Values estimated by a neural network (not first-principles results)

At the ML-r2SCAN level, NbRuRhZn (space group F-43m) shows a minimum reflectance of the dip of 52 %.

According to ML-r2SCAN, OAlSi (space group I-4m2) has a minimum reflectance of the dip of 38 %.

According to ML-r2SCAN, HfPt2 (space group Cmcm) has a minimum reflectance of the dip of 42 %.

According to ML-r2SCAN, tetragonal Y10SnGeRu12 (space group P422, no. 89) has a minimum reflectance of the dip of 39 %.